formula; space group; functional; shear elastic modulus [GPa]
Rb16PdSi7Cl46; I4/mmm; ML-r2SCAN+rVV10; 8.0
yttrium palladium copper silicide Y₂Pd₃CuSi₂; No. 156; ML-r²SCAN; 49
Al1 Ir3 Pd12 Pt4 Zn12; No. 156; ML-r²SCAN; 62
Ce2MgAs4; P-4m2; ML-r2SCAN+rVV10; 42.6